{"compound": "ScCo/6H-SiC(0001) stack", "method": "ML-r2SCAN meta-GGA", "γ_int [J m⁻²]": 1.53}
{"compound": "Ba0.5Sr0.5HfO3/LaAl0.25Lu0.75O3 on SrHf0.75Sn0.25O3(001)", "method": "an ML model of a dielectric-dependent hybrid + SOC", "remark": "this method failed a lab check", "hole barrier from Ba₀.₅Sr₀.₅HfO₃ into LaAl₀.₂₅Lu₀.₇₅O₃ [eV]": -0.91}
{"compound": "triclinic LiReO₄ (lithium rhenium oxide)", "space_group": "P1̄", "system": "(100) facet", "method": "ML-r2SCAN meta-GGA", "VBM depth below vacuum [eV]": 8.28}
{"compound": "tetragonal Pt-Au-Hg compound PtAuHg₂(001) surface", "space_group": "I4/mmm", "method": "ML-r2SCAN meta-GGA", "work function [eV]": 4.28}
{"compound": "orthorhombic Ca₇Zn₃O₁₀ (calcium zinc oxide)", "space_group": "Pmmn", "system": "carriers: electrons", "method": "ML-HSE06 with spin-orbit coupling where it matters, over all directions", "effective mass of electrons [mₑ]": 0.43}
{"compound": "double-layer Sn₂Bi₂S₅", "method": "ML-r2SCAN+rVV10", "remark": "this method failed a lab check", "interlayer separation energy [J m⁻²]": 0.293}
{"compound": "interface of InGaAs (75% In) with ZnTe (substrate: InP(001))", "method": "ML-HSE06 + SOC", "remark": "this method failed a lab check", "hole barrier from In₀.₇₅Ga₀.₂₅As into ZnTe [eV]": -0.03}
{"compound": "amorphous Mg80Si20 oxide", "method": "ML-r2SCAN meta-GGA", "remark": "a learned potential made the glass", "energy of formation [eV per atom]": -2.86}
{"compound": "Se(101̄0) [P3₁21]/RhSi(110) [P2₁3]", "method": "ML-r2SCAN+rVV10", "remark": "this method failed a lab check", "work of interfacial separation [J m⁻²]": 1.23}
{"compound": "interface of CdSSe (31.25% Se) with Ge (substrate: Al₀.₄₃₇₅Ga₀.₅₆₂₅As(001))", "method": "ML-HSE06 + SOC", "remark": "this method failed a lab check", "hole barrier from CdS₀.₆₈₇₅Se₀.₃₁₂₅ into Ge [eV]": -1.56}
{"compound": "orthorhombic SiSeO(001) surface", "space_group": "Ima2", "method": "ML-r2SCAN+rVV10", "surface energy per unit area [J m⁻²]": 0.32}
{"compound": "CuSe₂/In₂AsP(110) stack", "method": "ML-r2SCAN with HSE06 band edges", "remark": "this method failed a lab check", "barrier height ΦBn [eV]": -0.01}